the PdTe2/1L-HfSe2 contact was studied in ML-r2SCAN+rVV10, where its ideal work of separation (unrelaxed) equals 0.26 J/m^2.
Within ML-r2SCAN, MnRbP2S7 (space group P-1, no. 2) (at a temperature of 300 K) is found to have a lattice contribution to thermal conductivity in the isotopically pure limit of 0.75 W m⁻¹ K⁻¹.
amorphous B0.8Y0.2O1.5 on GaN was studied in ML-r2SCAN with hybrid band edges (remark: a learned potential made the glass; this method failed a lab check), where its conduction-band offset ΔEc (B0.8Y0.2O1.5 minus GaN) equals 3.77 eV.
C2H8Cl2N2Zn (space group Ima2, no. 46) was studied in ML-HSE06, where its predicted electronic band gap equals 6.34 eV.